Surrogate-model predictions

When interstitial F next to interstitial N in monoclinic HfO2 [P21/c] is calculated with ML-HSE06, the E_b for Fᵢ′ + Nᵢ′′′ → (Fᵢ-Nᵢ)′′′′ (energy released on pairing) is -0.1 eV.
We ran ML-predicted HSE06 on a defect pair of an yttrium-on-silicon substitution and a boron-on-silicon substitution in alpha-quartz SiO₂ (remark: shallow levels aren't counted) and found that its (−/2−) defect level above the top of the valence band is 3.97 eV.
We ran surrogate HSE06 on a defect pair of chromium at an interstitial site and an antimony-on-silicon substitution in beta-Si₃N₄ (remark: shallow levels aren't counted) and found that its (3+/2+) defect level above the top of the valence band is 0.61 eV.
When zinc-vacancy-assisted migration of zinc-site nickel in ZnSe (charge state -1) is calculated with ML-predicted HSE06, the migration barrier is 1.35 eV.
When a defect pair of potassium at an interstitial site and a substitutional tungsten atom in cubic diamond (C) is calculated with ML-HSE06, the E_b for neutral pair from neutral constituents (energy released on pairing) is 2.67 eV.
When As on O's site next to Cd on Zr's site in ZrSiO4 [I41/amd] is calculated with ML-HSE06, the E_b for As_O• + Cd_Zr′′ → (As_O-Cd_Zr)′ (energy released on pairing) is 1.37 eV.
We ran surrogate r2SCAN on interstitial fluorine (Fᵢ) diffusion in GaAs (charge state +1) and found that its migration barrier is 1.24 eV.
When As on O's site next to Mg on Ge's site in α-quartz GeO2 [P3121] is calculated with ML-HSE06, the E_b for Fermi level in the middle of the gap (energy released on pairing) is 4.08 eV.
When a defect pair of a calcium-on-zinc substitution and a barium-on-zinc substitution in zinc-blende ZnS is calculated with ML-estimated HSE06, the E_b for Ba_Zn× + Ca_Zn× + h⁺ → (Ba_Zn-Ca_Zn)• (energy released on pairing) is 0 eV.
We ran estimated HSE06 on a defect pair of the oxygen self-interstitial and the gallium self-interstitial in monoclinic Ga₂O₃ and found that its E_b for Fermi level at the host's own trapped hole's level (energy released on pairing) is -0.76 eV.
We ran surrogate HSE06 on a defect pair of a copper-on-gallium substitution and a cadmium-on-gallium substitution in GaN (remark: shallow levels aren't counted) and found that its (0/−) defect level above the top of the valence band is 0.66 eV.
When a defect pair of chromium at an interstitial site and a carbon-on-oxygen substitution in baddeleyite (ZrO₂) is calculated with ML-predicted HSE06 (remark: shallow levels aren't counted), the (7+/6+) defect level above the top of the valence band is 2.01 eV.